Neural-network predictions for real and hypothetical materials (not first-principles results).

Calculations on the (0001) surface plane of trigonal Sr3O2 [P-3m1, #164] with ML-r2SCAN yield an electron work function of 3.48 eV.
Calculations on the KNbO3/PbGexTi1−xO3 (x = 0.5) heterojunction, pseudomorphic on La0.5Bi0.5InO3(001) with an ML model of a dielectric-dependent hybrid with spin–orbit coupling (remark: this method failed a lab check) yield a valence band offset (first layer relative to the second layer) of -0.54 eV.